Estimates, from a fitted model

Columns: ML-estimated volume per atom [Å³]; ML-estimated hardness [GPa]; ML-estimated bulk modulus [GPa]
Ba3Ca2Si2N6 16.97, 6.9, 90
DyLaO3 15.28, 6.6, 140
orthorhombic LiSnH8Sb2Cl3 [No. 61] 17.44, 1.0, 13
Sm3SiP5 21.2, 6.7, 80
LiTb2PO5 12.30, 6.9, 120
Rb2KZn2H5Sn4O14 12.71, 3.9, 68
Ba2SrMoO6 15.65, 5.8, 110
Fe2Si0.9Ge0.1O4 [Pnma] 10.99, 6.5, 140
CdAsH5C4N2O4 11.53, 2.0, 17
Dy3In4Cu3 21.1, 3.1, 79
monoclinic MnH6C6IN2O [No. 14] 13.53, 1.9, 15
MnAlC5Cl2O5 18.43, 3.2, 24
VZn2Te2ClO8 15.17, 3.4, 42
Er2Mg8Rh 23.3, 2.5, 49
RbCuF5 14.95, 1.6, 21
Bi1.9In0.1Te3 33.6, 0.9, 35
Ag2B3SbO8 11.46, 4.7, 90
La2Te4SO14 15.26, 3.3, 48
KRbY2F8 15.85, 1.7, 52
CeSn2 27.5, 2.0, 59
Cs4NH 39.4, 0.9, 9
Co2ErO4 10.96, 10, 180
Cr6CdF14 12.95, 4.0, 62
Ba2V2CrO10 15.01, 3.5, 63